At the ML model of a dielectric-dependent hybrid + SOC level, a LaxBi1−xAlO3 (x = 0.5)/NaSbO3 heterostructure, (001) orientation, at the in-plane lattice constant of SrTiO3 (remark: this method failed a lab check) shows a valence band lineup (first layer measured from the second layer) of 0.9 eV.

According to an ML model of a dielectric-dependent hybrid + SOC, β-Al1.5In0.25Ga0.25O3/β-AlIn0.5Ga0.5O3 on β-Ga2O3(−201) (remark: this method failed a lab check) has a valence band lineup (first layer measured from the second layer) of -0.4 eV.

At the ML model of a dielectric-dependent hybrid + SOC level, β-Al0.25In0.5Ga1.25O3/β-Al1.25Ga0.75O3 on β-Al1.25In0.25Ga0.5O3(−201) (remark: this method failed a lab check) shows a valence band lineup (first layer measured from the second layer) of 0.7 eV.

At the ML model of a dielectric-dependent hybrid + SOC level, a KNbO3/SrxPb1−xTiO3 (x = 0.5) heterostructure, (001) orientation, at the in-plane lattice constant of KNbO3 (remark: this method failed a lab check) shows a valence band lineup (first layer measured from the second layer) of -0.9 eV.

At the ML model of a dielectric-dependent hybrid + SOC level, a BiScO3/SrSnO3 heterostructure, (001) orientation, at the in-plane lattice constant of YInO3 (remark: this method failed a lab check) shows a valence band lineup (first layer measured from the second layer) of 1.4 eV.

At the ML model of a dielectric-dependent hybrid + SOC level, a KTaO3/La0.5Y0.5Al0.75Sc0.25O3 heterostructure, (001) orientation, at the in-plane lattice constant of SrTiO3 (remark: this method failed a lab check) shows a valence band lineup (first layer measured from the second layer) of -0.1 eV.

At the ML model of a dielectric-dependent hybrid + SOC level, a NaTaxSb1−xO3 (x = 0.25)/SrxPb1−xSnO3 (x = 0.5) heterostructure, (001) orientation, at the in-plane lattice constant of CaTiO3 (remark: this method failed a lab check) shows a valence band lineup (first layer measured from the second layer) of -1.6 eV.

At the ML model of a dielectric-dependent hybrid + SOC level, LaAl0.25Y0.75O3/BaSnO3 on Ba0.5Pb0.5Hf0.5Ti0.5O3(001) (remark: this method failed a lab check) shows a valence band lineup (first layer measured from the second layer) of 0.6 eV.

At the ML model of a dielectric-dependent hybrid + SOC level, a Sr0.5Pb0.5Zr0.75Ti0.25O3/KNbO3 heterostructure, (001) orientation, at the in-plane lattice constant of SrTiO3 (remark: this method failed a lab check) shows a valence band lineup (first layer measured from the second layer) of 1.1 eV.

At the ML model of a dielectric-dependent hybrid + SOC level, a β-(AlxGa1−x)2O3 (x = 0.375)/β-(AlxGa1−x)2O3 (x = 0.75) heterostructure, (001) orientation, at the in-plane lattice constant of β-Ga2O3 (remark: this method failed a lab check) shows a valence band lineup (first layer measured from the second layer) of 0.2 eV.

At the ML model of a dielectric-dependent hybrid + SOC level, Sr0.5Pb0.5SnO3/Ba0.5Sr0.5HfO3 on SrHf0.75Ti0.25O3(001) (remark: this method failed a lab check) shows a valence band lineup (first layer measured from the second layer) of 0.9 eV.

According to an ML model of a dielectric-dependent hybrid + SOC, Ba0.5Pb0.5TiO3/YInO3 on YScO3(001) (remark: this method failed a lab check) has a valence band lineup (first layer measured from the second layer) of 0.7 eV.

At the ML model of a dielectric-dependent hybrid + SOC level, a BaTiO3/PbZrO3 heterostructure, (001) orientation, at the in-plane lattice constant of PbHf0.25Sn0.75O3 (remark: this method failed a lab check) shows a valence band lineup (first layer measured from the second layer) of -0.5 eV.

According to an ML model of a dielectric-dependent hybrid + SOC, a BiAlO3/CaSnxGe1−xO3 (x = 0.75) heterostructure, (001) orientation, at the in-plane lattice constant of LaAlO3 (remark: this method failed a lab check) has a valence band lineup (first layer measured from the second layer) of 1.5 eV.

At the ML model of a dielectric-dependent hybrid + SOC level, a KNbO3/LaScxLu1−xO3 (x = 0.75) heterostructure, (001) orientation, at the in-plane lattice constant of LaLuO3 (remark: this method failed a lab check) shows a valence band lineup (first layer measured from the second layer) of 0.2 eV.

According to an ML model of a dielectric-dependent hybrid + SOC, a β-AlxIn1−xGaO3 (x = 0.5)/β-Ga2O3 heterostructure, (010) orientation, at the in-plane lattice constant of β-Al0.75Ga1.25O3 (remark: this method failed a lab check) has a valence band lineup (first layer measured from the second layer) of 0.3 eV.

According to an ML model of a dielectric-dependent hybrid + SOC, a KNbO3/BiGaxIn1−xO3 (x = 0.75) heterostructure, (001) orientation, at the in-plane lattice constant of AgNbO3 (remark: this method failed a lab check) has a valence band lineup (first layer measured from the second layer) of -0.9 eV.

At the ML model of a dielectric-dependent hybrid + SOC level, a BiLuO3/BaSnxGe1−xO3 (x = 0.5) heterostructure, (001) orientation, at the in-plane lattice constant of BaSnO3 (remark: this method failed a lab check) shows a valence band lineup (first layer measured from the second layer) of 1.0 eV.

At the ML model of a dielectric-dependent hybrid + SOC level, a β-Al0.25In0.5Ga1.25O3/β-AlxIn1−xGaO3 (x = 0.5) heterostructure, (−201) orientation, at the in-plane lattice constant of β-Al0.75Ga1.25O3 (remark: this method failed a lab check) shows a valence band lineup (first layer measured from the second layer) of 0.0 eV.

According to an ML model of a dielectric-dependent hybrid + SOC, a KNbO3/PbTiO3 heterostructure, (001) orientation, at the in-plane lattice constant of Ba0.5Ca0.5HfO3 (remark: this method failed a lab check) has a valence band lineup (first layer measured from the second layer) of -0.7 eV.

At the ML model of a dielectric-dependent hybrid + SOC level, a BaxPb1−xHfO3 (x = 0.5)/BiAlxSc1−xO3 (x = 0.25) heterostructure, (001) orientation, at the in-plane lattice constant of KNbO3 (remark: this method failed a lab check) shows a valence band lineup (first layer measured from the second layer) of -0.3 eV.

At the ML model of a dielectric-dependent hybrid + SOC level, a BaZrxSn1−xO3 (x = 0.5)/KxAg1−xNbO3 (x = 0.5) heterostructure, (001) orientation, at the in-plane lattice constant of SrTiO3 (remark: this method failed a lab check) shows a valence band lineup (first layer measured from the second layer) of -0.9 eV.

According to an ML model of a dielectric-dependent hybrid + SOC, a β-(InxGa1−x)2O3 (x = 0.25)/β-(AlxGa1−x)2O3 (x = 0.375) heterostructure, (010) orientation, at the in-plane lattice constant of β-AlIn0.5Ga0.5O3 (remark: this method failed a lab check) has a valence band lineup (first layer measured from the second layer) of 0.0 eV.

According to an ML model of a dielectric-dependent hybrid + SOC, a β-(AlxIn1−x)2O3 (x = 0.75)/β-Al0.5In0.25Ga1.25O3 heterostructure, (010) orientation, at the in-plane lattice constant of β-Al1.5Ga0.5O3 (remark: this method failed a lab check) has a valence band lineup (first layer measured from the second layer) of -0.3 eV.